Machine-learning estimates, not calculations

formula & space group & system & functional & remark & result \\
\hline
hexagonal La2O3 & P-3m1 & Al on La's site next to Ta on La's site & estimated HSE06 & shallow levels aren't counted & ε(+3/+2) − E$_{v}$ 0.4 eV \\
HfSiO$_{4}$ & I4$_{1}$/amd & pair made of As at the O position and Zr at the Hf position & estimated HSE06 & - & binding energy of the complex (neutral pair from neutral constituents, energy cost of separating the pair) 0.2 eV \\
rhombohedral LaAlO3 & R-3c & Mg on La's site next to Zn on Al's site & ML-estimated HSE06 & shallow levels aren't counted & E$_{c}$ − ε(-1/-2) 4.39 eV \\
GeO2 & P3121 & As migration by the interstitial mechanism, α-quartz, charge +1 & surrogate r2SCAN & - & migration barrier 0.98 eV \\
ZrHfO$_{4}$ & Pc & pair made of Ge at the Hf position and Ti at the Zr position, an ordered alloy & ML-predicted HSE06 & shallow levels aren't counted & ε(-1/-3) − E$_{v}$ 4.32 eV \\
bixbyite In$_{2}$O$_{3}$ & Ia$\bar{3}$ & pair made of Be at the In position and a Co interstitial & ML-estimated HSE06 & - & binding energy of the complex (neutral pair from neutral constituents, energy cost of separating the pair) 2.66 eV \\
3C-SiC & - & pair made of As at the Si position and La at the Si position & estimated HSE06 & - & binding energy of the complex (n-type limit, E$_{F}$ = E$_{c}$, energy cost of separating the pair) 0.5 eV \\
wurtzite AlN & P63mc & As on N's site next to a vacancy of N & surrogate HSE06 & - & binding energy of the complex (neutral pair from neutral constituents, energy cost of separating the pair) 0.94 eV \\
monoclinic HfO2 & P21/c & Sr on Hf's site next to interstitial Ni & estimated HSE06 & - & binding energy of the complex (Fermi level at the host's own trapped hole's level, energy cost of separating the pair) -0.7 eV \\
Si$_{2}$N$_{2}$O & Cmc2$_{1}$ & pair made of C at the O position and In at the Si position & surrogate HSE06 & shallow levels aren't counted & ε(0/-1) − E$_{v}$ 2.55 eV \\
diamond-cubic Ge & - & pair made of a substitutional Bi impurity and a substitutional Te impurity & ML-predicted HSE06 & - & binding energy of the complex (Bi$_\text{Ge}^{+1}$ + Te$_\text{Ge}^{+2}$ + 2 e⁻ → (Bi$_\text{Ge}$–Te$_\text{Ge}$)$^{+1}$, energy cost of separating the pair) 0.33 eV \\
zinc-blende GaAs & - & C–vacancy pair moving on the As sublattice, neutral charge state & surrogate r2SCAN & - & migration barrier 2.59 eV \\
C & Fd-3m & Au on C's site next to interstitial C & ML-predicted HSE06 & - & binding energy of the complex (Au$_\text{C}^{+1}$ + C$_\text{i}^{+1}$ → (Au$_\text{C}$–C$_\text{i}$)$^{+2}$, energy cost of separating the pair) 4.71 eV \\
monoclinic Ga$_{2}$O$_{3}$ & - & pair made of the Ga self-interstitial and a N interstitial & surrogate HSE06 & - & binding energy of the complex (Ga$_\text{i}^{+3}$ + N$_\text{i}^{+1}$ → (Ga$_\text{i}$–N$_\text{i}$)$^{+4}$, energy cost of separating the pair) -0.67 eV \\
diamond-cubic Si & - & interstitial Co (Co$_\text{i}$) diffusion, 1- charge state & ML-r2SCAN & - & migration barrier 0.35 eV \\
monoclinic ZrO$_{2}$ & - & pair made of Sn at the Zr position and a H interstitial & ML-HSE06 & - & binding energy of the complex (Sn$_\text{Zr}^{-2}$ + H$_\text{i}^{-1}$ → (Sn$_\text{Zr}$–H$_\text{i}$)$^{-3}$, energy cost of separating the pair) -0.12 eV \\
SiO2 & P3221 & I migration by the interstitial mechanism, α-quartz, charge +3 & estimated r2SCAN & - & migration barrier 0.82 eV \\
wurtzite ZnO & P6$_{3}$mc & pair made of F at the O position and a Li interstitial & ML-estimated HSE06 & - & binding energy of the complex (p-type limit, E$_{F}$ = E$_{v}$, energy cost of separating the pair) -0.54 eV \\
cubic Y$_{2}$O$_{3}$ & Ia$\bar{3}$ & pair made of Ga at the O position and Te at the O position & ML-HSE06 & shallow levels aren't counted & ε(+7/+5) − E$_{v}$ 0.53 eV \\
tetragonal TiSrO$_{3}$ & - & pair made of Si at the Ti position and a Cl interstitial & surrogate HSE06 & - & binding energy of the complex (neutral pair from neutral constituents, energy cost of separating the pair) 0.18 eV \\
θ-Al$_{2}$O$_{3}$ & C2/m & pair made of Ga at the Al position and W at the Al position & estimated HSE06 & shallow levels aren't counted & E$_{c}$ − ε(+3/+2) 4.83 eV \\
h-BN & P63/mmc & Ga on B's site next to P on B's site & estimated HSE06 & - & binding energy of the complex (neutral pair from neutral constituents, energy cost of separating the pair) 0.68 eV \\
rutile SnO$_{2}$ & - & interstitial S (S$_\text{i}$) diffusion, 2- charge state & estimated r2SCAN & - & migration barrier 0.4 eV \\
wurtzite GaN & - & pair made of Y at the Ga position and a vanadium interstitial & surrogate HSE06 & shallow levels aren't counted & ε(+1/0) − E$_{v}$ 2.86 eV \\